| crystal | symmetry | theory | remark | highest phonon wavenumber at q = 0 (without LO–TO splitting) [cm^-1] |
|---|---|---|---|---|
| TlInF$_6$ | P1, No. 1 | ML-DFT-r2SCAN | without LO-TO splitting | 558 |
| La3AgSiSe7 | P63 | ML-DFT-r2SCAN | without LO-TO splitting | 424 |
| Rb$_{16}$Si$_5$Ni$_5$H$_{30}$ | Fd-3, No. 203 | ML-DFT-r2SCAN | without LO-TO splitting | 1920 |
| NaIn$_7$As$_6$Te$_2$ | Cc, No. 9 | ML-r2SCANh | without LO-TO splitting | 237 |
| K$_2$MnO$_2$ | Ibam, No. 72 | ML-r2SCAN+rVV10 | without LO-TO splitting | 531 |
| Be$_2$Ge$_3$O$_8$ | C2/m, No. 12 | ML-r2SCANh | without LO-TO splitting | 894 |
| europium(II) telluride | Fm-3m, No. 225 | ML-r2SCAN+rVV10 | without LO-TO splitting | 114 |
| lithium carbonate | R-3c, No. 167 | ML-DFT-HSE06 | without LO-TO splitting | 1528 |